Surrogate-model predictions for possibly hypothetical materials (not calculations).

compound & theory & result \\
\hline
CdTe (110)/TiO$_2$ (101) (P4$_2$/mnm) heterostructure & ML-r²SCAN+rVV10 with HSE06 band edges & band offset VBM(CdTe) − VBM(TiO$_2$) 2.09 eV \\
C2/c Ta2O5(100) on P-3m1 La2O2S(0001) & ML-r²SCAN+rVV10 with HSE06 band edges & band offset VBM(Ta$_2$O$_5$) − VBM(La$_2$O$_2$S) -1.27 eV \\
ZnAs (010)/AlInP$_2$ (112) [zincblende (110)] heterostructure & ML-r²SCAN+rVV10 with HSE06 band edges & band offset VBM(ZnAs) − VBM(AlInP$_2$) 0.76 eV \\
Ca$_3$SiO (100)/Ge (100) heterostructure, fit 3 & ML-r²SCAN+rVV10 with HSE06 band edges & band offset VBM(Ca$_3$SiO) − VBM(Ge) -0.01 eV \\
TiO$_2$ (100) (P4$_2$/mnm)/MgAl$_2$O$_4$ (100) heterostructure & ML-r²SCAN+rVV10 with HSE06 band edges & band offset VBM(TiO$_2$) − VBM(MgAl$_2$O$_4$) 1.02 eV \\
ThO$_2$ (111)/SrS (100) heterostructure & ML-r²SCAN+rVV10 with HSE06 band edges & band offset VBM(ThO$_2$) − VBM(SrS) -1.57 eV \\
BeTe (110)/AlSb (100) heterostructure & ML-r²SCAN+rVV10 with HSE06 band edges & band offset VBM(BeTe) − VBM(AlSb) -0.58 eV \\
SnSe$_2$ (0001)/trigonal La$_2$O$_3$ (0001) heterostructure & ML-r²SCAN+rVV10 with HSE06 band edges & band offset VBM(SnSe$_2$) − VBM(La$_2$O$_3$) -0.04 eV \\
Ba$_2$ZnSb$_2$ (110)/BaSnO$_3$ (100) heterostructure & ML-r²SCAN+rVV10 with HSE06 band edges & band offset VBM(Ba$_2$ZnSb$_2$) − VBM(BaSnO$_3$) 3.22 eV \\
Cmc21 Si2N2O(100) on F-43m ScNiSb(100) & ML-r²SCAN+rVV10 with HSE06 band edges & band offset VBM(Si$_2$N$_2$O) − VBM(ScNiSb) -3.12 eV \\
InNbO$_4$ (010)/CaGeN$_2$ (110) heterostructure, fit 2 & ML-r²SCAN+rVV10 with HSE06 band edges & band offset VBM(InNbO$_4$) − VBM(CaGeN$_2$) -1.98 eV \\
P2/c LuTaO4(11-1) on Cmcm CaPtO3(001) & ML-r²SCAN+rVV10 with HSE06 band edges & band offset VBM(LuTaO$_4$) − VBM(CaPtO$_3$) -1.22 eV \\
Pm-3m CsHgF3(100) on I4/mmm Ca4P2O(110) & ML-r²SCAN+rVV10 with HSE06 band edges & band offset VBM(CsHgF$_3$) − VBM(Ca$_4$P$_2$O) -2.17 eV \\
LaCuOSe (102)/c-BN (100) heterostructure & ML-r²SCAN+rVV10 with HSE06 band edges & band offset VBM(LaCuOSe) − VBM(BN) 0.75 eV \\
RbF (100)/CaPdF$_6$ (01$\bar{1}$2) heterostructure & ML-r²SCAN+rVV10 with HSE06 band edges & band offset VBM(RbF) − VBM(CaPdF$_6$) 1.57 eV \\
Imma Zn2SnO4(100) [spinel (110)] on Pm-3m RbCaF3(100), fit 2 & ML-r²SCAN+rVV10 with HSE06 band edges & band offset VBM(Zn$_2$SnO$_4$) − VBM(RbCaF$_3$) 2.98 eV \\